| Formula | Space group | Functional | Result |
|---|---|---|---|
| HgGaMnTiO6 | Cm, monoclinic | ML-DFT-PBEsol | optical permittivity ε_opt 6.68 |
| HgO | P3121, trigonal | ML-r²SCAN and HSE06 | optical permittivity ε_opt 5.11 |
| C8H16N2O4 | P21 | ML-r²SCAN and r²SCAN+rVV10 | optical permittivity ε_opt 2.50 |
| AsO | P21/c, monoclinic | ML-hybrid DFT (HSE06) | optical permittivity ε_opt 4.30 |
| K3Rb2Li4Y3Cl18 | P21/c | ML-DFT (r2SCAN) | optical permittivity ε_opt 2.55 |
| C2H4CuN8O2 | P-1, triclinic | ML-DFT (r2SCAN) | ε∞ (r2SCAN) 3.28 |
| WMo2O7 | Pa-3, cubic | ML-DFT (r2SCAN) | optical permittivity ε_opt 7.94 |
| In(SeO3)F | Pnma, orthorhombic | ML-hybrid DFT (HSE06) | optical permittivity ε_opt 3.01 |
| GdAl7O12 | I212121, orthorhombic | ML-r²SCAN and HSE06 | optical permittivity ε_opt 3.16 |
| BaAl2Ag2Se6 | P2/c, monoclinic | ML-r²SCAN and r²SCAN+rVV10 | optical permittivity ε_opt 7.75 |
| Ba4Hf4As7PO32 | C2/m, monoclinic | ML-hybrid DFT (HSE06) | optical permittivity ε_opt 2.97 |
| ZnTi2Te2F8 | Pca21, orthorhombic | ML-hybrid DFT (HSE06) | optical permittivity ε_opt 3.96 |
| RbLaSi2O6 | Fm-3m, cubic | ML-HSE06, on the structure from r²SCAN+U | optical permittivity ε_opt 3.38 |
| Ba3In2MoO9 | Pcca | ML-hybrid DFT (HSE06) | optical permittivity ε_opt 4.43 |
| Ba3SnO5 | P4/mmm, tetragonal | ML-hybrid DFT (HSE06) | optical permittivity ε_opt 3.76 |
| LaCuSe2 | Pnma, orthorhombic | ML-DFT (r2SCAN) | optical permittivity ε_opt 8.6 |